Estimates, from a fitted model

# ML-estimated fundamental gap [electronvolts]; ML-estimated highest optical phonon frequency [cm⁻¹]; ML-estimated room-temperature thermal conductivity [W/(m K)]; ML-estimated α_L [10⁻⁶/K]
In1.71Ga0.01As0.26S3 = 2.21, 392, 1.0, 14
W$_{3}$ZnMnO$_{8}$ = 1.45, 787, 3.6, 6.6
CeIn$_{3}$Se$_{6}$ = 1.06, 222, 0.74, 13
Zn$_{3}$VBSe$_{2}$O$_{11}$ = 3.57, 1141, 1.5, 12
Zn0.87Hg0.13Te = 1.60, 194, 2.2, 8.0
Ca$_{0.7}$Mn$_{0.3}$HfO$_{3}$ = 3.74, 773, 2.1, 8.0
La$_{7.95}$Ga$_{0.05}$Sb$_{2}$S$_{15}$ = 2.22, 344, 0.9, 14
K2Dy2Sb2O9 = 4.01, 770, 2.7, 10
In$_{2}$K$_{2}$GeSe$_{6}$ = 2.30, 296, 0.79, 18
Ba2Cu2SnSe5 = 1.35, 226, 0.71, 14
NdF0.06Cl0.94O = 4.77, 487, 2.6, 16
Mg3LiPd2O6 = 1.73, 643, 5.1, 12
Ge$_{0.95}$Ga$_{0.05}$ = 0.61, 304, 10, 7.9
Au$_{0.6}$Ag$_{1.4}$S = 1.43, 324, 0.36, 15
SrTeSe$_{2}$ (Pm, #6) = 1.00, 188, 3.9, 18
YbKGeO$_{4}$ = 4.03, 821, 3.6, 11
Sr0.02Ca0.98I2O6 = 4.46, 806, 1.5, 25
Cd$_{0.3}$Co$_{0.7}$S = 1.39, 377, 3.3, 9
Tl0.75K0.25GdTe2 = 1.22, 155, 0.69, 17
Tl$_{2}$Ti$_{2}$S$_{9}$ = 1.29, 494, 1.0, 17
CuCsSb$_{2}$Se$_{4}$ = 1.11, 229, 0.55, 20
Na$_{2}$CdSn$_{2}$S$_{6}$ = 2.61, 380, 1.2, 15
Lu$_{0.6}$VDy$_{0.4}$O$_{4}$ = 3.63, 907, 6.5, 4.5
Y2Cs0.06Rb0.24O2.92 = 5.62, 643, 3.2, 10